ML estimates for real and hypothetical materials

ML-r2SCAN+rVV10 gives trigonal Ba₃TeS₂ in P3̄m1, No. 164 (T = 300 K) a median τph (heat carriers) of 14.5 ps.
ML-r²SCAN predicts that trigonal Ti₁₆VC₇N₉ in P3, No. 143 has a cohesive energy (E_coh) of 6.87 eV atom⁻¹.